Estimates, from a fitted model

A: F<sub>3</sub>P has an ML-estimated fusion temperature of 176 kelvin.
BrN is known to have a room-temperature ML-estimated melting temperature T_m of 230 K.